# ML estimates for real and hypothetical materials (not simulated directly)

Q: What does ML-r2SCAN give for Fe2As2AtBrO4 (space group P21/c)?
A: The magnetization M is 0.00 Bohr magnetons per atom.